Every entry in this file is a machine-learned estimate of what the listed functional would return, not a calculated or measured result. Some random noise has been added.

[ML-estimated hybrid DFT (HSE06)] The binding energy (positive if they attract) (between neutral defects) for a defect pair of the B interstitial and the B interstitial in zinc-blende ZnS is about 3.11 eV.
The ML-estimated hybrid DFT (HSE06) prediction for the complex binding energy (sum of the two neutral formation energies minus that of the neutral pair) of the N_S substitutional defect in the first coordination shell of a single Mo vacancy in monolayer MoS2 is 1.12 eV.
Evaluating the binding energy (positive if they attract) (between neutral defects) for the Sb_C–Cd_Si pair in 3C-CSi (F-43m) with ML-estimated hybrid DFT (HSE06) gives 2.1 eV.
The binding energy of the complex (energy released on pairing) for neutral pair from neutral constituents obtained with ML-estimated hybrid DFT (HSE06) for the Nb_C-Sᵢ complex in C (Fd3̄m) is 5.4 eV.
The table lists the ML-estimated hybrid DFT (HSE06) neutral complex binding energy for monolayer WSe2 containing a single molybdenum adatom and the O_Se substitutional defect as nearest neighbours as -0.19 eV.
In the case of the bromine–fluorine complex (Br_O–F_O) in wurtzite BeO, the binding energy E_b (positive = bound) for neutral pair from neutral constituents from ML-estimated hybrid DFT (HSE06) is 0.40 eV.
The ML-estimated hybrid DFT (HSE06) number for the binding energy of the complex for neutral defects (energy released on pairing) of a copper-on-boron substitution complexed with a gold-on-boron substitution in BN (F-43m, #216) is 1.5 eV.
If ML-estimated hybrid DFT (HSE06) is used for Fe on C's site next to interstitial Mn in C (Fd-3m), the resulting association energy for neutral pair from neutral constituents (energy cost of separating the pair) is 5.31 eV.
For C on Se's site next to interstitial N in 2H-WSe2 (P63/mmc), the binding energy E_b (neutral defects, isolated defects minus complex) expected from ML-estimated hybrid DFT (HSE06) is about 2.38 eV.
Method: ML-estimated hybrid DFT (HSE06); property: binding energy of the complex (positive means attraction) for neutral pair from neutral constituents; structure: the chlorine–gallium complex (Cl<sub>O</sub>–Ga<sub>Cu</sub>) in cubic Cu<sub>2</sub>O (Pn-3m, No. 224); value: about 1.16 eV.
The binding energy Eb (neutral pair from neutral constituents, positive = bound) for Ni on Mo's site next to interstitial Mo in 2H-MoS2 (P63/mmc), according to ML-estimated hybrid DFT (HSE06), is 3.9 eV.
